Output of a DFT surrogate for possibly hypothetical materials (not simulated directly).

crystal  space group  functional  theoretical maximum power conversion efficiency of a 0.5 μm thick solar cell from direct absorption [%]
Pb2ZnO2ICl  Cm  ML-r²SCAN+rVV10 shifted to the HSE06 gap  1.2
RbK2BiS3  No. 198  ML-r²SCAN+rVV10 shifted to the HSE06 gap  1.4